Surrogate-model predictions:

Crystal	Functional	ΔG_seg (bulk → GB) [eV]
Pt with Pb in solid solution (450 K)	ML-DFT-r2SCAN	-0.6